Crystal, Space group, Functional, Remark, Result
(101) Nb2VS4 surface, No. 12, ML-DFT-r2SCAN, -, adsorption energy of H by r2SCAN 0.13 eV
amorphous Si71Ti21Bi8 oxide, -, ML-r²SCAN with HSE06's shift, a learned potential made the glass; this method failed a lab check, estimated Tauc gap 4.71 eV
a-Ge0.33Te0.32S0.19Se0.16, -, an ML model of a learned potential, -, density 4.42 g/cm³
a-Ga0.46As0.31Ge0.23, -, ML-r²SCAN+D3, a learned potential made the glass, formation energy -0.33 eV/atom